Properties predicted by machine learning for real and hypothetical materials (not first-principles results)

At the ML-r2SCAN+rVV10 level, the NaF(001) (rock salt structure)/Ru(0001) interface shows an interfacial distance of 2.77 Å.
According to ML-r2SCAN, potassium fluorohafnate (space group P6̄2m) has a hole effective mass along c of 11.3 m_0.
According to ML-r2SCAN and r2SCAN+rVV10, CdAg₂SnSeS₃ (space group P1) has a maximum polar-mode LO frequency ωLO of 356 1/cm.
At the ML-r2SCAN with HSE06 band edges level, a Br substitutional on O in Ca₄P₆O₁₉ (space group P1̄) (at the chemical potential limit most favorable to the defect) (remark: further charges may be stable) shows a formation energy at the VBM for charge state -1 of 6.86 eV.
At the ML-r2SCAN level, Hf₅Sn₂C₃ (space group R3̄m) shows a bandgap calculated with spin–orbit coupling (SOC) of 0.00 eV.
According to ML-r2SCAN, Tc₂Pd₃Pt₂ (space group P4mm) has a highest plasma frequency ωp in any direction of 6.17 eV.
According to ML-r2SCAN shifted to the HSE06 gap, RbKB8O12F2 (space group P321) has a refractive index at 589 nm (E ⊥ c) of 1.52.
At the ML-r2SCAN level, ZnZr₄Pt₅ (space group P4/mmm) shows a minimum plasma frequency of 3.88 eV.